Surrogate-model predictions (not first-principles results):

With ML-r²SCAN, we obtain for a-HfO2 covered by RuY (remark: a learned potential made the glass) a work per unit area to separate the interface without relaxation of 3.2 J m⁻².
With ML-r²SCAN, we obtain for tetragonal Sc3Co2In in P4/mmm a bare plasma frequency ω_pl of 3.8 eV.